Every entry in this file is a machine-learned estimate of what the listed functional would return, not a calculated or measured result. Some random noise has been added.

Checked the estimated HSE06 hybrid DFT complex binding energy (positive = bound) for neutral defects for Br on the S site complexed with In on the Zn site in zinc-blende ZnS (#216) and got 0.66 eV.
With the estimated HSE06 hybrid DFT functional, the binding energy (positive if they attract) (between neutral defects) for N on F's site next to interstitial Pd in CaF2 (Fm-3m) works out to 5.9 eV.
According to estimated HSE06 hybrid DFT, the binding energy of the complex (positive = bound) for neutral pair from neutral constituents for Sb on C's site next to interstitial H in 4H-SiC (P63mc) equals 0.13 eV.
If you need the complex binding energy (isolated defects minus complex) for neutral pair from neutral constituents for a vacancy–manganese defect pair (VC–MnSi) in 3C-silicon carbide, estimated HSE06 hybrid DFT gives 2.15 eV.
The table lists the estimated HSE06 hybrid DFT binding energy of the complex (neutral defects, > 0 is attractive) for molybdenum in an interstitial position paired with interstitial titanium in tetragonal strontium titanium oxide (I4/mcm) as 1.8 eV.
Q: What is the estimated HSE06 hybrid DFT pairwise binding energy for one Cl atom in place of a host Se atom next to a single Pt adatom in 1L-MoSe₂ (remark: all defects neutral)? A: 2.0 eV.
Estimated binding energy (positive if they attract) (between neutral defects) for a complex of the B interstitial and Sb substituting for O in wurtzite ZnO (P63mc) (estimated HSE06 hybrid DFT): 1.51 eV.
For a system consisting of the complex formed by a vanadium interstitial defect and a Zr interstitial defect in 2H-WSe$_{2}$, the estimated HSE06 hybrid DFT binding energy (neutral defects, energy released on pairing) is 1.8 eV.
With the estimated HSE06 hybrid DFT functional, the binding energy of the complex (energy cost of separating the pair) for neutral pair from neutral constituents for a nearest-neighbor H$_{\mathrm{N}}$–Mn$_{\mathrm{Ga}}$ pair in wurtzite gallium(III) nitride (P6$_3$mc) works out to 0.4 eV.
The estimated HSE06 hybrid DFT value of the E<sub>bind</sub> for neutral defects (isolated defects minus complex) for a Ti–Ru defect pair (Ti<sub>Si</sub>–Ru<sub>i</sub>) in 4H-SiC is 1.1 eV.
